ML estimates (not simulated directly)

[ML-r²SCAN] Ba4Sm8MgZn3O20(100) (P-1) (remark: 4f levels left out): ionisation energy = 4.53 eV
[ML-r2SCAN+rVV10 on a learned potential's paths] Sb8Se9 (R-3m), diffusion of interstitial Se, path: the easiest: activation energy for migration = 0.49 eV
[ML-r²SCAN] V2Ag6C (P-3m1): heat of formation = -0.01 eV per atom
[ML-r²SCAN] Ba6Dy4As6S3 (C2/m): bulk modulus B_0 = 49.3 GPa
[an ML model of a learned potential] amorphous Ge29Si19Se52: mass density = 3.91 g/cm3
[ML-HSE06+SOC] Ge/Si0.875Ge0.09375Sn0.03125 on InP(001) (remark: this method failed a lab check): CBO (Si0.875Ge0.09375Sn0.03125 relative to Ge) = -0.32 eV
[ML-HSE] ZnInGaAs2S (P-4m2), Li_Zn (remark: further charges may be stable): acceptor ionization energy (0/-1) = 0.02 eV
[ML-r2SCAN+rVV10] Cu3Al(100) [Pmmn]/GeF2(101) [P212121] (remark: this method failed a lab check): interfacial work of separation = 0.71 J m⁻²
[ML-r2SCAN+rVV10] Pd3Hg5Te(010) (Cc): γ_surf = 0.70 J m⁻²
[ML-r²SCAN] Mg2Zn2SeS3 (P2/m): ε_∞ (r2SCAN) = 4.86
[ML-r²SCAN] YGG (yttrium gallium garnet): bulk modulus B_0 = 176 GPa
[ML-HSE] N2H9InAs2O8 (Cc): high-frequency relative permittivity = 2.69
[ML-r2SCAN, from the Fermi surface] ordered ScGa0.5Al0.5 (Fm-3m): average plasma frequency ω_p = 3.64 eV
[ML-r2SCAN+rVV10] Ag(111)/Al-ended AlB2(0001) interface (remark: this method failed a lab check): interfacial work of separation = 2.17 J m⁻²
[ML-r²SCAN] LaMn8GaSnGe6 (P2/m): Drude plasma energy ħΩ_p = 2.24 eV
[ML-r2SCAN with hybrid band edges] Al2O3/WS2 monolayer gate stack (remark: a learned potential made the glass; this method failed a lab check): CBO (Al2O3 relative to WS2) = 1.79 eV
[ML-r2SCAN+rVV10 with HSE06 band edges] HfO2(100) [Pca21]/Ge(111) [Fd-3m] interface: VBO (HfO2 relative to Ge) = -4.41 eV
[ML-HSE] HgAs2S4 (R-3): estimated band gap = 2.17 eV
[ML-HSE06+SOC] interface of In0.9375Al0.0625As0.875Sb0.125 with GaAs0.25Sb0.75 grown on GaAs0.9375Sb0.0625(001) (remark: this method failed a lab check): VBO (In0.9375Al0.0625As0.875Sb0.125 relative to GaAs0.25Sb0.75) = -0.38 eV
[ML-r²SCAN] Sc3Hf2 (Immm): heat of formation = 0.08 eV per atom
[ML-r2SCAN+rVV10 with HSE06 band edges] niobium trisulfide (NbS3) (P21/c), Cl_S (remark: further charges may be stable): (+1/0) thermodynamic transition level above the valence band edge = 0.31 eV
[ML-r2SCAN+rVV10 with HSE06 band edges] V3B2(100) [P4/mbm]/RuS2(100) [Pa-3] Schottky contact (remark: this method failed a lab check): Φ_Bn = 0.15 eV
[ML-r2SCAN+rVV10] Cd(0001)/polar orthorhombic hafnia-type HfO2(100) interface (remark: this method failed a lab check): interfacial work of separation = 0.49 J m⁻²
[an ML model of a learned potential] amorphous Ta77Mg17Ti6 oxide: mass density = 6.09 g/cm3
[ML-r2SCAN+rVV10 with HSE06 band edges] Ir(111) on BaO-ended BaSnO3(001) (cubic perovskite structure): Φ_Bn = 0.33 eV
[ML-r2SCAN+rVV10] AtCl (Cmcm): estimated band gap = 1.46 eV
[ML-r2SCAN with HSE06 band edges] Sr6ScAl(BO3)6 (R-3), Si_B (remark: further charges may be stable): (+1/0) thermodynamic transition level above the valence band edge = 4.82 eV
[ML-r2SCAN+rVV10] KCuPuS3(011) (Cmcm): ionisation energy = 4.84 eV
[ML-r²SCAN] Ca2Y6SbSe7 (Fm-3m), (110) surface: H adsorption energy (r2SCAN) = -0.57 eV
[ML-r²SCAN] Ba3In2Co4 (C2/m): bulk modulus B_0 = 35.4 GPa
[ML-r2SCAN+rVV10 with HSE06 band edges] P63/mmc AuSn(10-11) on P212121 Ag2GeO3(001) (remark: this method failed a lab check): Φ_Bn = 0.07 eV
[ML-r²SCAN] dicalcium silicate (Ca2SiO4) (P21/c) (remark: without LO-TO splitting): ω_max(Γ) = 987 1/cm